Formula  Symmetry  System  Method  Remark  Result
VCu2Au8  C2/m  -  ML-r2SCAN  -  plasma energy in r2SCAN 3.42 eV
Sr₀.₅Ba₀.₅TiO₃/SrZrO₃ heterostructure, (001) orientation, at the in-plane lattice constant of GdScO₃  -  -  an ML model of a dielectric-dependent hybrid + spin-orbit coupling  this method failed a lab check  hole barrier from the first layer into the second 0.86 eV
Ca1 O6 Sn2 Zn1  C2/c  (010)-oriented surface, from the bulk band edges  ML-r2SCAN  -  ionization potential 6.95 eV
Ag1 In2 Sn2  P4/mbm  -  ML-r2SCAN  -  predicted band gap 0.00 eV
Ag3 In2 La1  C2/m  -  ML-r2SCAN  -  shear modulus 23.5 GPa
Au1 O6 Ru2 Y1  P1̄  -  ML-HSE06  -  predicted band gap 1.19 eV
Al1 Na1 Se5 Zn3  P2₁2₁2₁  neutral point defect V_{Se}, Se-rich conditions  ML-r2SCAN  -  defect formation energy 3.31 eV
C1 Te2 Y3  Immm  (103)-oriented surface  ML-r2SCAN+rVV10  -  surface energy 0.69 J/m²